Machine-learning estimates, not calculations

β-Si3N4, O on N's site next to interstitial Fe | ML-estimated HSE06 (remark: shallow levels aren't counted) | transition level above valence band (+1/0): 3.29 eV
zinc-blende SiGe in F-43m, first-neighbour pair formed by the Ge vacancy and the K_i defect, an ordered alloy | ML-estimated HSE06 (remark: shallow levels aren't counted) | transition level above valence band (-1/-2): 0.81 eV
tetragonal SrTiO3, interstitial Fe in the first coordination shell of Na on the Ti sublattice | surrogate HSE06 (remark: shallow levels aren't counted) | transition level for -1/-2 relative to the VBM: 1.83 eV
HfZrO4 in Pc, Ga_Hf-P_Hf pair, an ordered alloy | surrogate HSE06 (remark: shallow levels aren't counted) | -2/-4 charge-state transition energy above the VBM: 5.09 eV
alpha-Al2O3 in R-3c, Cu_i-Cu_i pair | ML-HSE06 (remark: shallow levels aren't counted) | thermodynamic charge transition level (0/-2) from the valence band: 7.74 eV
InGaZnO4 in P2/m, La on In's site next to Sr on In's site, an ordered alloy | ML-HSE06 (remark: shallow levels aren't counted) | transition level above valence band (+1/0): 0.24 eV
germanium, nearest-neighbour pair of the Mn interstitial and a single H interstitial | ML-HSE06 (remark: shallow levels aren't counted) | ε(+1/0) referenced to the valence band edge: 0.28 eV
wurtzite BeO, Ga on the O sublattice adjacent to F substituting for O | ML-HSE06 (remark: shallow levels aren't counted) | thermodynamic charge transition level (+1/0) from the valence band: 3.53 eV
quartz-type GeO2, C_O-Si_O pair | surrogate HSE06 (remark: shallow levels aren't counted) | thermodynamic charge transition level (+4/+3) from the valence band: 0.82 eV
beta-Ga2O3 in C2/m, complex of substitutional beryllium on the gallium sublattice and a La_Ga substitution | surrogate HSE06 (remark: shallow levels aren't counted) | transition level for 0/-1 relative to the VBM: 1.41 eV
zinc-blende InP, F_P-Sn_In pair | ML-estimated HSE06 (remark: shallow levels aren't counted) | transition level above valence band (0/-1): 1.32 eV
monoclinic ZrO2 in P21/c, complex of I replacing an O atom and a N atom at an interstitial site | surrogate HSE06 (remark: shallow levels aren't counted) | -1/-2 thermodynamic level (from VBM): 4.92 eV
diamond, F replacing a C atom beside an Al atom occupying a C site | estimated HSE06 (remark: shallow levels aren't counted) | thermodynamic +1/0 level above the valence band: 1.83 eV
bixbyite In2O3 in Ia-3, nearest-neighbour pair of interstitial O and C substituting for In | ML-estimated HSE06 (remark: shallow levels aren't counted) | transition level for +3/+2 relative to the VBM: 0.51 eV
2H-WS2, Ca on W's site next to Cl on S's site | surrogate HSE06 (remark: shallow levels aren't counted) | position of the 0/-1 level above the VBM: 0.23 eV
wurtzite AlN, nearest-neighbour configuration of Mn occupying one Al site and I at a site normally held by N | ML-estimated HSE06 (remark: shallow levels aren't counted) | +3/+2 level relative to the VBM: 0.11 eV
wurtzite ZnO in P63mc, single As atom replacing O in the first coordination shell of one Ga atom in place of a host Zn atom | ML-HSE06 (remark: shallow levels aren't counted) | +2/+1 level, VBM-referenced: 0.27 eV
cubic BAs, Si-on-B substitution as a nearest neighbour of Fe occupying one B site | estimated HSE06 (remark: shallow levels aren't counted) | transition level above valence band (+2/0): 0.3 eV
molybdenite (MoS2) in P63/mmc, complex of one N atom in place of a host S atom and a vacancy left by a missing S atom at nearest-neighbour separation | ML-predicted HSE06 (remark: shallow levels aren't counted) | transition level above valence band (-1/-2): 1.03 eV
4H-SiC, Sn at a site normally held by C and Si at a site normally held by C on neighbouring sites | surrogate HSE06 (remark: shallow levels aren't counted) | (+1/0) level measured from the valence band maximum: 1.18 eV
zinc-blende ZnSe, Hf atom occupying a Zn site next to a Cu interstitial | surrogate HSE06 (remark: shallow levels aren't counted) | transition level for +1/0 relative to the VBM: 2.35 eV
Si-I, interstitial Mn next to interstitial Si | ML-estimated HSE06 (remark: shallow levels aren't counted) | position of the 0/-1 level above the VBM: 1.13 eV
α-quartz SiO2, interstitial Cu and the F_i defect on neighbouring sites | ML-predicted HSE06 (remark: shallow levels aren't counted) | transition level above valence band (0/-2): 6.74 eV
monoclinic HfO2, Y on Hf's site next to interstitial O | ML-HSE06 (remark: shallow levels aren't counted) | transition level above valence band (+2/+1): 0.24 eV
zinc-blende GaAs in F-43m, Sr replacing a Ga atom next to W substituting for Ga | ML-estimated HSE06 (remark: shallow levels aren't counted) | transition level above valence band (+2/+1): 0.44 eV
cubic BN, substitutional C on the B site immediately neighbouring the Cu_B substitutional defect | surrogate HSE06 (remark: shallow levels aren't counted) | transition level above valence band (0/-1): 2.43 eV
2H-WSe2 in P63/mmc, single As atom replacing W next to the Mn_W substitutional defect | ML-estimated HSE06 (remark: shallow levels aren't counted) | 0/-1 charge-state transition energy above the VBM: 0.98 eV
wurtzite GaN, Nb atom occupying a Ga site next to S on the N site | ML-estimated HSE06 (remark: shallow levels aren't counted) | position of the +2/+1 level above the VBM: 1.89 eV
rhombohedral LaAlO3, Cd on the Al site next to an Al_i interstitial | ML-estimated HSE06 (remark: shallow levels aren't counted) | transition level for +2/0 relative to the VBM: 4.6 eV
hafnon (HfSiO4), N on O's site next to interstitial Cu | estimated HSE06 (remark: shallow levels aren't counted) | thermodynamic charge transition level (+7/+3) from the valence band: 0.32 eV
anatase (TiO2), Be_i-Mn_i complex | ML-HSE06 (remark: shallow levels aren't counted) | thermodynamic charge transition level (+6/+5) from the valence band: 1.47 eV